Approximate values from a learned model for known or invented materials (not simulated directly).

When Na2ZnSi2Sn3 (C2) is calculated with ML-r2SCAN shifted to the HSE06 gap, the direct absorption onset at α = 1 μm⁻¹ is 1.08 eV.